The following values are all machine-learning estimates of the named functional's results, rather than calculations or measurements. Some random noise has been added.

Entry for Cu(111) deposited over 8.3 O atoms per square nanometre on MgF2(100) (remark: this method failed a lab check: a work of adhesion's change between two substrates): ML-estimated r2SCAN+rVV10 work of adhesion (energy per area to part the interface into relaxed surfaces, leaving the impurity where the energy is lower) = 0.69 J m-2.
This section concerns Ti(0001) on AlF3(10-10) with 4.2e14 atoms/cm² of F trapped beneath the film (remark: not checked against measurements), whose relaxed work of separation (cost per unit area of detaching the film, with the impurity on the more favourable face) in ML-estimated r2SCAN is 1.20 J m-2.
For Ba(110) on TiC(110) with 3.8e14 S atoms per square centimetre where the two meet (remark: not checked against measurements), the ML-estimated r2SCAN relaxed separation energy per unit area is about 2.0 J m-2.
The ML-estimated r2SCAN number for the film-substrate work of separation (including relaxation, with the impurity remaining on the surface where it is more stable) of NaF(001) covered first with N at 1/4 monolayer coverage and then with Ga(010) (remark: not checked against measurements) is 0.01 J m-2.
Modelling Ni(001) on TiO2-terminated BaTiO3(001) with Ti at a coverage of 0.54 ML where the two meet (remark: this method failed a lab check: a work of adhesion's change between two substrates) with ML-estimated r2SCAN+rVV10, one finds that the relaxed separation energy per unit area is 3.42 J m-2.
